Properties predicted by machine learning for possibly hypothetical materials (not simulated directly):

At the ML-r2SCAN+rVV10 with HSE06 band edges level, Pb(111) on ZnAl2O4(001) (spinel structure) shows an n-SBH of 2.32 eV. At the ML-hybrid DFT (HSE06) level, the (21-2) facet of CuLi2IrO6 (#14) (from the bulk band edges) shows an ionization potential (IP) of 7.44 eV. At the ML-r2SCAN+rVV10 level, amorphous C36H38Si26 at 1.772 g/cm³ (remark: a learned potential made the glass) shows a Young's modulus of 87 GPa. According to ML-r2SCAN with HSE06's shift, glassy (Al2O3)0.83(Li2O)0.17 (remark: a learned potential made the glass; this method failed a lab check) has a predicted Tauc gap energy ET of 5.55 eV. At the ML-r2SCAN, quasi-harmonic to first order level, Ba3HfSe5 (#15) shows a r²SCAN orientation-averaged coefficient of linear thermal expansion at room temperature of 15.8 ×10⁻⁶ K⁻¹. According to ML-DFT (r2SCAN), Ag6MnWSe8 (#115) has a bare plasma frequency ωpl of 0.97 eV. At the ML-DD-RSH-CAM level, H in an interstitial position in Ag4WO5 (#2) (remark: further charges may be stable) shows a charge-state transition level (+/0) referenced to the VBM of 2.32 eV. According to an ML model of a dielectric-dependent hybrid + SOC, the KNbO3–SrHfO3 heterointerface grown on PbTiO3(001) (remark: this method failed a lab check) has a conduction band discontinuity ΔEc (positive if higher in SrHfO3) of 3.11 eV. According to ML-DFT (r2SCAN), the interchange of one Al atom and one In atom in InAlO3 (#194) (charge: 0) has an energy required to interchange two atoms on nearby lattice sites of 1.17 eV. At the ML-DFT (r2SCAN) level, Y2Pd5Ag (#55) shows a bulk modulus B of 131 GPa. According to ML-hybrid DFT (HSE06), Sc11W12SbO48 (#10) has a predicted electronic band gap of 1.45 eV. According to ML-r2SCAN+rVV10, glassy 73.4ZrO2·19La2O3·7.6Nb2O5 (remark: a learned potential made the glass) has a Young's modulus of 110 GPa. At the ML-DFT (r2SCAN) level, the (100) facet of Ti3In (#223) shows a ΔE_OH* (r2SCAN) of -2.66 eV. According to ML-HSE06 + SOC, the Ga0.0625In0.9375P–InP heterointerface grown on InP(110) (remark: this method failed a lab check) has a valence band discontinuity ΔEv (positive if higher in In0.9375Ga0.0625P) of 0.01 eV. At the ML-r2SCAN with HSE06 band edges level, a Pd5B2/SiGe(110) Schottky junction (remark: this method failed a lab check) shows an n-SBH of 0.74 eV. According to ML-DFT (r2SCAN), the (101) facet of Rb2HfO3 (#62) has an ionization potential (IP) of 3.31 eV.